# Neural-network predictions for known or invented materials

* weberite-type Gd₃NbO₇ in C222₁, orthorhombic: ML-r2SCAN meta-GGA effective hole mass 2.17 m_e
* Hg3ZrSe2Cl6 in P21/c: ML-r2SCAN+rVV10 effective hole mass 2.95 m_e
* O₅Y₂Zn₂ in Pc, monoclinic: ML-r2SCAN meta-GGA effective hole mass 1.91 m_e
* calcium selenate in P2₁/c, monoclinic: ML-r2SCAN meta-GGA effective hole mass 6.5 m_e
* strontium perrhenate in I2₁2₁2₁, orthorhombic: ML-r2SCAN+rVV10, without spin-orbit coupling, averaged at 300 K, over all directions mean hole effective mass mh* 6.5 m_e
* F₃H₉Hg₂V₂ in P2/m, monoclinic: ML-r2SCAN+U effective hole mass 3.10 m_e
* BaCd₂K₂O₄ in C2/m, monoclinic: ML-r2SCAN meta-GGA effective hole mass 3.5 m_e
* CrF₄Li in P-31c, trigonal: ML-r2SCAN+U effective hole mass 19.5 m_e
* Rb6PdGe2S8 in P-1: ML-HSE06 with spin-orbit coupling where it matters, averaged at 300 K, over all directions HSE06 mean hole effective mass mh* 8.8 m_e
* BaCr₂H₁₂K₂Sr in P-6c2, hexagonal: ML-r2SCAN meta-GGA effective hole mass 37 m_e
* AlRb₃S₃ in C2/m, monoclinic: ML-r2SCAN+rVV10 effective hole mass 6.5 m_e
* Cu3Ni(OH)6Br2 in P1: ML-r2SCAN+U+rVV10 effective hole mass 5.4 m_e
* N2H3Br3 in P21/m: ML-r2SCAN+rVV10 effective hole mass 1.27 m_e
* AsB₇O₁₅Te in P2₁/c, monoclinic: ML-r2SCAN+U effective hole mass 8.7 m_e
* CeHfF7 in P21: ML-r2SCAN+U effective hole mass 48 m_e
* C8H7NO6 in P21/m: ML-r2SCAN+rVV10 effective hole mass 6.9 m_e